Crystal	Functional	Remark	Work of separation [J/m²]
Sn-terminated CaSnO3(010)–Cd(0001) interface	ML-r²SCAN+rVV10	this method failed a lab check	1.0